Estimated by a model fitted to DFT

* C [Fd-3m], As atom at an interstitial site, q = -1, diamond-cubic: estimated r2SCAN rate-limiting migration barrier 4.72 eV
* YOF, Mn interstitial in charge state +2, rhombohedral: ML-predicted r2SCAN migration barrier 1.36 eV
* TiO2, diffusing Fe interstitials in the +2 charge state, anatase: ML-predicted r2SCAN migration barrier 0.81 eV
* TaN [P-6m2], Ge(N) diffusing via V(N), WC-type: estimated r2SCAN migration barrier 4.5 eV
* SnO2 [P42/mnm], migration of interstitial Si, rutile, charge 0: ML-HSE06 kinetic barrier to long-range diffusion 0.88 eV
* Y2O3 [Ia-3], -1 state of substitutional Nb on the Y sublattice diffusing with a Y vacancy, bixbyite: ML-predicted r2SCAN migration barrier 3 eV
* zinc-blende BAs, Ag_B + V_B complex in the -3 charge state: ML-r2SCAN activation energy for migration 3.68 eV
* SiC, -2 state of Sn_C + V_C complex, 3C: ML-HSE06 migration energy 5.38 eV
* ZnS [F-43m], migration of interstitial Br, zinc-blende, charge +1: estimated HSE06 migration barrier 0.74 eV
* BeO, P_O with a neighbouring V_O carrying total charge 0, wurtzite: ML-r2SCAN long-range migration barrier 4.04 eV
* bixbyite Sc2O3, Fe_Sc-V_Sc pair [-2]: ML-r2SCAN long-range migration barrier 2.4 eV
* HfSiO4 [I41/amd], interstitial B in the +1 charge state, zircon-type: ML-estimated HSE06 migration barrier 1.29 eV
* ZnSe [F-43m], P(i)^-1, zinc-blende: ML-estimated HSE06 migration barrier 0.87 eV
* fluorite CaF2, +1 state of Ga atom at an interstitial site: ML-HSE06 energy barrier for diffusion (excluding formation) 1.07 eV
* Y3Al5O12, B interstitial in charge state +1, garnet: surrogate r2SCAN rate-limiting migration barrier 1.17 eV
* HfO2 [Pca21], Sc migration by the interstitial mechanism, polar orthorhombic, charge +3: surrogate r2SCAN hopping barrier for long-range diffusion 2.45 eV
* GaP, N on P moving with a neighbouring V_P in charge state -2, zinc-blende: ML-predicted HSE06 migration enthalpy 2.67 eV
* InP [F-43m], Al migration by the interstitial mechanism, zinc-blende, charge +3: estimated HSE06 activation energy for migration 1.5 eV
* β-Ga2O3, N on interstitial sites [-3]: ML-r2SCAN migration barrier 1.51 eV
* ZrO2 [P21/c], migration of interstitial Ru, monoclinic, charge 0: ML-r2SCAN long-range migration barrier 2.48 eV
* AlAs, Mo(i) in charge state +2, zinc-blende: ML-HSE06 hopping barrier for long-range diffusion 1.43 eV
* LaAlO3, +3 state of diffusing Lu interstitials, rhombohedral: estimated HSE06 migration barrier 2.26 eV
* Ge, -2 state of the Se_Ge–V_Ge complex, diamond-cubic: ML-estimated r2SCAN migration energy 1.35 eV
* BN, interstitial Ba atom [+2], zinc-blende: ML-predicted r2SCAN migration barrier 2.3 eV
* Si3N4, interstitial Al atom [-1], β-phase: surrogate r2SCAN migration barrier 0.52 eV
* Cu2O [Pn-3m], interstitial Au diffusion, cuprite, charge +1: ML-estimated HSE06 migration barrier 0.6 eV
* CdTe [F-43m], interstitial Mo diffusion, zinc-blende, charge +1: ML-estimated HSE06 kinetic barrier to long-range diffusion 0.82 eV
* AlN [P63mc], vacancy-mediated Na diffusion, wurtzite, on Al's site, paired with a vacancy of Al, charge -5: surrogate r2SCAN activation energy for migration 2.53 eV
* GaN [P63mc], diffusing Cu interstitials [+2], wurtzite: ML-predicted HSE06 migration barrier 0.83 eV
* ZrSiO4, Pt interstitial in charge state 0, zircon-type: ML-predicted r2SCAN hopping barrier for long-range diffusion 0.59 eV
* La2O3 [P-3m1], Pd(i)^0, hexagonal: estimated r2SCAN diffusion barrier 0.68 eV
* Ag, vacancy-assisted Ca on Ag sites (with V_Ag), fcc: ML-r2SCAN kinetic barrier to long-range diffusion 0.85 eV